# Predictions of a model fitted to DFT

Formula; Symmetry; Case; Functional; Remark; Result
CsSn2(SbO4)3; R-3, #148; temperature: 300; ML-r2SCAN; -; average lattice thermal conductivity κL at 300 K without isotope scattering (Boltzmann transport equation, r2SCAN) 5.9 W/(m K)
LaMoN3; P21/m, #11; at 300 K; ML-r2SCAN; -; isotopically pure κph 5.6 W/(m K)
Sr4PbCeO8; P2/m, #10; Cr_Ce; ML-HSE06; further charges may be stable; (+/0) CTL above the VBM 1.12 eV
BaCuSi2P3; P21/m, #11; O_P; ML-HSE06; further charges may be stable; (0/−) CTL above the VBM 1.06 eV
β-Al1.25Ga0.75O3/β-Ga2O3 on β-Al0.5Ga1.5O3(−201); -; -; an ML model of a dielectric-dependent hybrid+SOC; this method failed a lab check; CBO (β-Ga2O3 − β-Al1.25Ga0.75O3) -1.07 eV
amorphous Ge42Al29Si19Ga10 oxide; -; -; ML-r2SCAN+rVV10; a learned potential made the glass; energy of formation from the elements -2.35 eV/atom
Mg3TeSe2; P3m1; -; ML-vdW-DF3-opt2; -; formation energy from the elements -1.13 eV/atom
A15 W(100) deposited on BeO(0001)A; -; -; ML-r2SCAN+rVV10 with HSE06 band edges; this method failed a lab check; electron barrier height 4.60 eV
NaHf3C4; P63/mmc; (0001) surface; an ML model of the study of adsorption in HSE06 (starting from r2SCAN's structures); -; energy of sulfur adsorption with the Heyd–Scuseria–Ernzerhof (HSE06) functional -1.37 eV
amorphous Ge23As36Se41; -; -; ML-r2SCAN+rVV10; a learned potential made the glass; energy of formation from the elements -0.06 eV/atom
MnAl(201) deposited on AlSb(110); -; -; ML-r2SCAN+rVV10 with HSE06 band edges; this method failed a lab check; electron barrier height 0.89 eV
Fm-3m Ir2P(100) on P6422 TaSi2(0001); -; -; ML-r2SCAN+rVV10; this method failed a lab check; work per unit area to separate the interface into two free surfaces 6.05 J m⁻²